These calculated values have been blurred a little, so none is exact.

For monolayer PbI2 stacked on monolayer BiClTe, the approximate r2SCAN+rVV10 with HSE06 band edges CBO (PbI2 relative to BiClTe) is about 0.2 eV.
Checked the approximate HSE06 hybrid DFT binding energy of the complex for neutral defects (isolated defects minus complex) for the antimony–phosphorus complex (Sb_Si–P_Si) in zinc blende SiGe (ordered alloy) (remark: P_Si(+1) can rearrange into a lower defect) and got -0.28 eV.
For substitutional As on Si site 7 (2 Ti and 4 Si neighbours) in plane 2 of the a-Ti0.50Si0.50/Si contact (wide sample 1), the electron barrier height shift at the approximate r2SCAN (VASP, unrelaxed) level of theory is about -0.01 eV.
Based on approximate r2SCAN meta-GGA, the free energy of grain boundary segregation for gallium in molybdenum at 700 K is estimated at -0.41 eV.
According to approximate HSE06 hybrid DFT, the binding energy of the complex for neutral defects (isolated defects minus complex) for the cobalt–aluminum complex (Co_i–Al_Si) in diamond cubic Si (Fd-3m, cubic) equals 1.41 eV.
In this work, the VBO (CaZr0.75Sn0.25O3 relative to KTa0.25Nb0.75O3) for the CaZr0.75Sn0.25O3/KTa0.25Nb0.75O3 heterojunction on SrTiO3(001) at the approximate dielectric-dependent hybrid+SOC level is -0.50 eV.
Within approximate dielectric-dependent hybrid+SOC, the VBO (KTaO3 relative to LaSc0.75In0.25O3) for the KTaO3/LaSc0.75In0.25O3 heterojunction on KTaO3(001) comes to -0.17 eV.
When the fluorine–yttrium complex (F_i–Y_Ca) in alpha-CaF2 is treated with approximate HSE06 hybrid DFT, the binding energy of the complex for neutral defects (isolated defects minus complex) is 7.65 eV.
For the Al0.6875Ga0.3125As/Al0.25Ga0.75As heterojunction on GaAs(001), approximate HSE06+SOC gives the CBO (Al0.25Ga0.75As relative to Al0.6875Ga0.3125As) as 0.12 eV.
For the nitrogen–lanthanum complex (N_O–La_Hf) in baddeleyite-type HfO2 (remark: La_Hf–N_O(+5) may not be converged; La_Hf–N_O(+4) may not be converged; the host may rearrange around La_Hf–N_O(+4)), the (5+/4+) charge transition level above the VBM expected from approximate r2SCAN meta-GGA is 0.00 eV.
Approximate r2SCAN meta-GGA puts the lowest site segregation energy ΔE_seg for sodium in aluminum at 400 K at -0.94 eV.
The binding energy of the complex for neutral defects (isolated defects minus complex) that approximate HSE06 hybrid DFT assigns to the nitrogen–lithium complex (N_O–Li_Mg) in periclase (MgO) is about 1.44 eV.
The entry for F on O's site next to Si on Ge's site in alpha-quartz GeO2 (P3121) (remark: F_O–Si_Ge(-1) has rearranged away from the named sites) records the approximate r2SCAN meta-GGA (+/-) charge transition level above the VBM as about 3.54 eV.
Approximate HSE06 hybrid DFT highest solute-jump saddle-point energy Esp for oxygen-vacancy-assisted migration of oxygen-site chlorine in rhombohedral Al2O3 (R-3c, rhombohedral, corundum, triply positive): about 1.25 eV.
Result for a film of NaHoS2(10-14) on PbZrO3(100) (remark: 4f levels left out), approximate r2SCAN+rVV10 with HSE06 band edges level, CBO (NaHoS2 relative to PbZrO3): about -1.22 eV.
Question: For C on O's site next to N on O's site in HfO2 (Pca21), what is the metastable (-/2-) charge transition level below the CBM in approximate HSE06 hybrid DFT? Answer: 2.6 eV.
The approximate HSE06 hybrid DFT (-/2-) charge transition level above the VBM for the hydrogen interstitial neighboring a vanadium dopant on a silicon site in 4H-SiC is 2.74 eV.
For zinc-vacancy-assisted migration of zinc-site beryllium in cubic ZnSe (F-43m, cubic, zinc-blende, doubly negative), approximate HSE06 hybrid DFT gives the migration barrier in all three dimensions as about 1.97 eV.
